Estimates, from a fitted model

Columns: ML-estimated photoelectric threshold [electronvolts]; ML-estimated formation energy [eV/atom]
BrPO$_{3}$: 8.67 -1.39
BaAgSCl: 5.85 -1.73
PbCuSeF: 5.12 -1.10
Ge$_{0.99}$As$_{0.01}$S (Pnma, orthorhombic): 5.55 -0.36
BaSnSeF: 4.17 -2.27
Y2Br3N: 6.33 -2.15
TeCl$_{2}$ (tellurium(II) chloride): 6.64 -0.51
Zr0.4Hf0.6S2O8: 10.10 -2.14